Surrogate-model predictions

crystal & symmetry & system & method & result \\
\hline
CuAu-I ordered InGaAs2 & P-4m2 & P on As's site next to Sc on In's site, an ordered alloy & ML-HSE06 & association energy for E_F at the CBM (positive if bound) 0.04 eV \\
2H-tungsten diselenide & - & pair made of Hf substituting for W and N substituting for Se & surrogate HSE06 & association energy for neutral pair from neutral constituents (positive if bound) 0.47 eV \\
zinc(II) oxide & - & pair made of an O vacancy defect and the vanadium interstitial & ML-HSE06 & association energy for E_F at the CBM (positive if bound) 0.5 eV \\
gallium(III) nitride & - & pair made of the Cu interstitial and the Ga self-interstitial & estimated HSE06 & association energy for neutral pair from neutral constituents (positive if bound) 1.75 eV \\
m-hafnium dioxide & - & pair made of Li substituting for Hf and Re substituting for Hf & surrogate HSE06 & association energy for Li_Hf[3−] + Re_Hf[1−] ⇌ (Li_Hf–Re_Hf)[4−] (positive if bound) -0.44 eV \\
tungstenite (tungsten disulphide) & P63/mmc & pair made of Al substituting for W and Se substituting for S & ML-HSE06 & association energy for Al_W[1−] + Se_S[0] ⇌ (Al_W–Se_S)[1−] (positive if bound) 0.02 eV \\
monoclinic HZO & Pc & pair made of Al substituting for Zr and Na substituting for Hf, compositionally ordered alloy & ML-predicted HSE06 & association energy for Al_Zr[1−] + Na_Hf[0] ⇌ (Al_Zr–Na_Hf)[1−] (positive if bound) 1.15 eV \\
monoclinic zirconium oxide & P21/c & pair made of Sr substituting for Zr and the Ni interstitial & ML-estimated HSE06 & association energy for neutral pair from neutral constituents (positive if bound) 4.1 eV \\
hexagonal boron nitride & - & pair made of La substituting for B and the Be interstitial & ML-estimated HSE06 & association energy for neutral pair from neutral constituents (positive if bound) 1.45 eV \\
cubic dicopper oxide & Pn-3m & pair made of Y substituting for Cu and the F interstitial & ML-predicted HSE06 & association energy for Y_Cu[2+] + F_i[1−] ⇌ (Y_Cu–F_i)[1+] (positive if bound) 1.55 eV \\
monoclinic IGZO & P2/m & pair made of a Ga vacancy defect and the K interstitial, compositionally ordered alloy & ML-estimated HSE06 & association energy for Vac_Ga[2−] + K_i[1+] ⇌ (Vac_Ga–K_i)[1−] (positive if bound) 2.02 eV \\
gallium(III) arsenide & - & pair made of Br substituting for As and the Na interstitial & ML-HSE06 & association energy for E_F at midgap (positive if bound) -0.59 eV \\
silicon & - & pair made of a Pt substitutional and the Cu interstitial & surrogate HSE06 & association energy for neutral pair from neutral constituents (positive if bound) 1.04 eV \\
rhombohedral perovskite lanthanum aluminum oxide & - & pair made of Nb substituting for Al and Y substituting for La & surrogate HSE06 & association energy for Nb_Al[2+] + Y_La[0] ⇌ (Nb_Al–Y_La)[2+] (positive if bound) 0.13 eV \\
beta-silicon nitride & - & pair made of Y substituting for Si and a N vacancy defect & estimated HSE06 & association energy for Y_Si[1−] + Vac_N[1+] ⇌ (Y_Si–Vac_N)[0] (positive if bound) 2.72 eV \\
monoclinic gallia & - & pair made of B substituting for Ga and the Mn interstitial & ML-estimated HSE06 & association energy for E_F at midgap (positive if bound) 0.86 eV \\
germanium & - & pair made of a Zn substitutional and the Cu interstitial & ML-estimated HSE06 & association energy for Zn_Ge[2−] + Cu_i[1+] ⇌ (Zn_Ge–Cu_i)[1−] (positive if bound) 0.77 eV \\
zinc telluride & - & pair made of C substituting for Zn and P substituting for Zn & surrogate HSE06 & association energy for neutral pair from neutral constituents (positive if bound) 0.58 eV \\
α-quartz germanium oxide & - & pair made of Ti substituting for Ge and W substituting for Ge & estimated HSE06 & association energy for Ti_Ge[0] + W_Ge[0] ⇌ (Ti_Ge–W_Ge)[0] (positive if bound) 0.21 eV \\
C & Fd-3m & Zn on C's site next to a vacancy of C & ML-predicted HSE06 & association energy for Zn_C[2−] + Vac_C[2−] ⇌ (Zn_C–Vac_C)[4−] (positive if bound) 4.84 eV \\
indium(III) phosphide & - & pair made of C substituting for In and Zn substituting for In & ML-HSE06 & association energy for E_F at the CBM (positive if bound) 0.28 eV \\
bixbyite indium sesquioxide & - & pair made of P substituting for O and Si substituting for In & ML-estimated HSE06 & association energy for E_F at the CBM (positive if bound) 1.24 eV \\
4H-silicon carbide & - & pair made of Mn substituting for C and O substituting for C & ML-predicted HSE06 & association energy for E_F at the CBM (positive if bound) 1.38 eV \\
cubic yttrium(III) oxide & - & pair made of Ge substituting for Y and the Be interstitial & surrogate HSE06 & association energy for Ge_Y[1+] + Be_i[2+] ⇌ (Ge_Y–Be_i)[3+] (positive if bound) 0.28 eV \\
tetragonal zirconium orthosilicate & I41/amd & pair made of Sc substituting for Si and the Cr interstitial & estimated HSE06 & association energy for Sc_Si[1−] + Cr_i[0] ⇌ (Sc_Si–Cr_i)[1−] (positive if bound) 0.41 eV \\
zinc-blende ZnS & F-43m & Ge on Zn's site next to interstitial Fe & estimated HSE06 & association energy for Ge_Zn[0] + Fe_i[0] ⇌ (Ge_Zn–Fe_i)[0] (positive if bound) 0.45 eV \\
α-quartz SiO2 & P3221 & Al on Si's site next to Y on Si's site & surrogate HSE06 & association energy for Al_Si[1−] + Y_Si[0] ⇌ (Al_Si–Y_Si)[1−] (positive if bound) 0.6 eV \\
zinc-blende GaP & F-43m & Cl on P's site next to Te on P's site & ML-HSE06 & association energy for E_F at midgap (positive if bound) -0.53 eV \\
rutile stannic oxide & - & pair made of Li substituting for Sn and Sb substituting for Sn & estimated HSE06 & association energy for Li_Sn[2−] + Sb_Sn[1+] ⇌ (Li_Sn–Sb_Sn)[1−] (positive if bound) 1.16 eV \\
α-Al2O3 & R-3c & Mg on Al's site next to interstitial Fe & estimated HSE06 & association energy for E_F at the VBM (positive if bound) 0.72 eV \\
HfSiO4 & I41/amd & Ga on Si's site next to Re on Si's site & ML-predicted HSE06 & association energy for Ga_Si[1−] + Re_Si[2+] ⇌ (Ga_Si–Re_Si)[1+] (positive if bound) 0.67 eV \\
molybdenite (molybdenum(IV) sulfide) & P63/mmc & pair made of O substituting for S and Se substituting for S & ML-predicted HSE06 & association energy for O_S[0] + Se_S[0] ⇌ (O_S–Se_S)[0] (positive if bound) 0.01 eV \\